Surrogate-model predictions

{"formula": "fcc Co(110)/Ca2Si(100) interface", "xc": "estimated r2SCAN+rVV10", "remark": "this method failed a lab check: work of separation", "work of separation per unit area [J/m²]": 2.03}
{"formula": "interface between La(001) and CaO(001)", "xc": "estimated r2SCAN+rVV10", "remark": "this method failed a lab check: a work of adhesion's change between two substrates", "interface separation energy [J/m²]": 0.7}
{"formula": "PrMg(110)/Mg2Ge(110) interface", "xc": "estimated r2SCAN+rVV10", "remark": "this method failed a lab check: work of separation", "work of separation per unit area [J/m²]": 1.58}
{"formula": "MoSe2(0001)/PdF4(110) interface", "xc": "estimated r2SCAN+rVV10", "work of separation per unit area [J/m²]": 0.61}
{"formula": "TmOI(001)/Cs2PbCl6(100) interface", "xc": "estimated r2SCAN+rVV10", "work of separation per unit area [J/m²]": 0.15}
{"formula": "Co2MnGa(111)/Cu(111) interface", "xc": "estimated r2SCAN+rVV10", "work of separation per unit area [J/m²]": 3.65}
{"formula": "Fm-3m La(110) on P6/mmm ThIr5(0001)", "xc": "estimated r2SCAN+rVV10", "work of separation per unit area [J/m²]": 4.64}
{"formula": "tetragonal HfO2(100)/Sr3P2O8(01-12) interface", "xc": "estimated r2SCAN+rVV10", "work of separation per unit area [J/m²]": 1.94}
{"formula": "TiB2(10-11)/GaSb(111)A interface", "xc": "estimated r2SCAN+rVV10", "remark": "this method failed a lab check: work of separation", "work of separation per unit area [J/m²]": 1.63}
{"formula": "Hf2Ge(211)/ScB2(10-11) interface", "xc": "estimated r2SCAN+rVV10", "work of separation per unit area [J/m²]": 3.14}
{"formula": "Th(111)/CaCd2Sb2(01-11) interface", "xc": "estimated r2SCAN+rVV10", "remark": "this method failed a lab check: work of separation", "work of separation per unit area [J/m²]": 1.54}
{"formula": "Ir3Si(101)/GdGaO3(110) interface", "xc": "estimated r2SCAN+rVV10", "remark": "this method failed a lab check: work of separation", "work of separation per unit area [J/m²]": 1.89}
{"formula": "Si2N2O(110)/Cs2P3(001) interface", "xc": "estimated r2SCAN+rVV10", "work of separation per unit area [J/m²]": 0.74}
{"formula": "interface between Y(0001) and TaSi2(10−11)", "xc": "estimated r2SCAN+rVV10", "remark": "this method has passed no lab check, and failed one on pairs that react", "interface separation energy [J/m²]": 3.05}
{"formula": "ScSi(010)/TmNiSb(110) interface", "xc": "estimated r2SCAN+rVV10", "remark": "this method failed a lab check: work of separation", "work of separation per unit area [J/m²]": 2.16}
{"formula": "ZrH2(101)/As2S3(010) interface", "xc": "estimated r2SCAN+rVV10", "remark": "this method failed a lab check: work of separation", "work of separation per unit area [J/m²]": 1.07}